Formula	Symmetry	Case	Theory	Remark	Result
Hf3H12C15O20	P21	neutral O vacancy, O-rich	ML-DFT-HSE06	-	E_f 3.4 eV
CuPd4Co	No. 5	-	ML-DFT-HSE06	-	estimated VBM–CBM gap 0.0 eV
PbAl2O4	Cm	(120) surface	ML-DFT-r2SCAN	-	specific surface energy 1.2 J/m²
amorphous Ge0.23Si0.16As0.23Te0.38	-	-	ML-r2SCAN+D3	a learned potential made the glass	form. energy 0.1 eV per atom
(105) Be2SrSb2 surface	No. 139	-	ML-r2SCAN+rVV10	-	work function 3.5 eV
ordered Ta0.5Nb0.5B	No. 2	-	ML-r2SCAN, quasi-harmonic to first order	-	αV/3 at 300 K (r2SCAN) 5 ppm/K
iron in contact with zinc oxide (0001)	-	-	ML-DFT-r2SCAN	-	interfacial energy 3.4 J/m²
MgMnGe	P4/nmm	Mg and Mn on each other's sites, charge: 0	ML-DFT-r2SCAN	-	E_f (close antisite pair) 1.0 eV
SnFeNaO4	No. 26	-	ML-DFT-r2SCAN	-	optical dielectric constant calculated with r2SCAN 4.5
Ag3InTa3YS11	No. 1	-	ML-DFT-HSE06	-	estimated VBM–CBM gap 1.3 eV
YSb3Se6	No. 11	-	ML-DFT-HSE06	-	ε_inf 11
ZnMgGe2Sb4	No. 82	-	ML-r2SCAN+rVV10	-	shear modulus 25 GPa
ordered GeTe0.25S0.75	No. 2	V_Ge migration, ion charge: 2, path: the easiest	ML-r2SCAN+rVV10 on a learned potential's paths	-	activation energy for migration 0.8 eV
rhodium ditelluride–hafnium disulfide monolayer interface	-	-	ML-r2SCAN+rVV10	-	unrelaxed interfacial cleavage energy 0.3 J/m²
Cu2GeTe2S	No. 36	-	ML-r2SCAN+rVV10	-	formation enthalpy -0.1 eV per atom
potassium hydride (100) (Fm-3m)/barium titanate (100) (P4mm)	-	-	ML-r2SCAN+rVV10	this method failed a lab check	W_sep 1.9 J/m²
CdNa4As2	No. 166	-	ML-r2SCAN+rVV10	-	hole effective mass mh* 1.4 m₀
a-ZrO2 with a largely disordered MgHf metal gate, with 4.5 interfacial O atoms per nm²	-	-	ML-DFT-r2SCAN	a learned potential made the glass	work of separation with slabs frozen at the interface geometry 4.0 J/m²
InCu2PSe4	No. 82	Si incorporated on the P sublattice	ML-DFT-HSE06	further charges may be stable	(0/+1) charge transition level above the VBM 0.1 eV
Fdd2 Y3Ge5(010) on Fddd RuGa2(111), fit 3	-	-	ML-r2SCAN+rVV10 with HSE06 band edges	this method failed a lab check	φBn 0.8 eV
Cd2SrBaO4	No. 31	-	ML-r2SCAN, without spin-orbit coupling, averaged at 300 K, over all directions	-	⟨mh*⟩ 2.0 m₀
Sr2GdW19N3O51	Pm	-	ML-DFT-r2SCAN	-	estimated VBM–CBM gap 0.0 eV
amorphous La0.4Al0.4Zr0.14Hf0.06O1.6	-	-	ML-DFT-r2SCAN	a learned potential made the glass	static dielectric constant 18
Sn2UO10P2	No. 2	paired Sn-on-U and U-on-Sn antisites, charge: 0	ML-DFT-r2SCAN	-	E_f (close antisite pair) 2.8 eV